Calculated results with some random noise added

hafnium oxide (HfO2) (#29), Sc-Zr pair (ScHf–ZrHf)
functional: approximate DFT-HSE06
E_c − ε(0/−): 5.48 eV